Estimates for ideal, clean interfaces

TaN (10-10) [P-62m]/PrB6 (111) junction; ML-r2SCAN+rVV10; work of separation 3.33 J/m²
Nb(110) on MoSi2(110) (molybdenum disilicide structure); ML-r2SCAN+rVV10 (remark: this method has passed no lab check, and failed one on pairs that react); work of separation 4.43 J/m²